At the ML-HSE level, a (301)-oriented Sr3BO3P surface (P-1) (from the bulk band edges) shows a valence band maximum below the vacuum level of 3.2 eV.
At the ML-HSE level, RhNi8S8 (Fm-3m) shows a predicted band gap of 0.0 eV.
According to ML-r²SCAN, melt-quenched amorphous 45.9HfO2–44.8TeO2–9.3Al2O3 (mol%) (remark: a learned potential made the glass) has a static dielectric constant of 16.
At the ML-r2SCAN+rVV10 level, P63/mmc Ti2AlN(0001) on I4/mcm SrS2(001) (remark: this method failed a lab check) shows a W_sep of 4.2 J m⁻².
At the ML-r2SCAN+rVV10 level, melt-quenched amorphous Y31Ge11Te27Se31 (remark: a learned potential made the glass) shows an energy of formation from the elements of -1.1 eV atom⁻¹.
According to ML-r²SCAN, Pd5In10V6Ti9 (P4/mmm) has a Drude plasma energy ħΩ_p of 1.9 eV.
According to ML-r2SCAN+rVV10 with HSE06 band edges, tetragonal Pr2O2Te (101) on monoclinic As2Se3 (010) (remark: 4f levels left out) has a VBO (Pr2O2Te relative to As2Se3) of 1.2 eV.
At the ML-r2SCAN with HSE06's shift level, melt-quenched amorphous 89MgO–11HfO2 (mol%) (remark: a learned potential made the glass; this method failed a lab check) shows a predicted optical gap E_opt from Tauc extrapolation of 4.7 eV.
According to ML-r2SCAN with HSE06 band edges, Si vacancy in AgGaSiS4 (R-3) (in the growth that favours it most) (remark: further charges may be stable) has a defect formation enthalpy with the Fermi energy at midgap of 2.1 eV.
At the ML-r2SCAN with HSE06's shift level, amorphous Si52B30P18 oxide (remark: a learned potential made the glass; this method failed a lab check) shows a predicted optical gap E_opt from Tauc extrapolation of 7.9 eV.
At the ML-r2SCAN+rVV10 with HSE06 band edges level, LaOCl (001) (matlockite structure) covered by Fe (110) shows an n-type Schottky barrier height of 1.5 eV.
At the ML-r²SCAN level, BaLaScZrO6 (C2/m) (remark: without LO-TO splitting) shows a maximum zone-center phonon frequency (no LO-TO splitting) of 756 1/cm.